Surrogate-model predictions

At the ML-predicted hybrid DFT (HSE06) level, a pair made of Ga incorporated on the O sublattice and Al incorporated on the Y sublattice in cubic yttrium(III) oxide [Ia-3, No. 206] shows a complex binding energy for (Al(Y)-Ga(O))⁺⁵ formed from Al(Y)⁰ + Ga(O)⁺⁵ (positive means attraction) of 2.14 eV.
According to surrogate DFT (r2SCAN), C interstitial migration in cadmium(II) telluride [F-43m, No. 216] (zinc-blende, q = +4) has a migration barrier of 1.25 eV.
At the surrogate hybrid DFT (HSE06) level, Zn on Si's site next to interstitial C in beta-Si3N4 [P63/m] (remark: shallow levels aren't counted) shows a (-1/0) acceptor level above the valence band of 2.45 eV.
According to surrogate hybrid DFT (HSE06), a pair made of W incorporated on the Hf sublattice and C incorporated on the Hf sublattice in hafnium zirconate [Pc, No. 7] (atomically ordered alloy) (remark: shallow levels aren't counted) has a (+3/+4) transition level below the conduction band of 5.15 eV.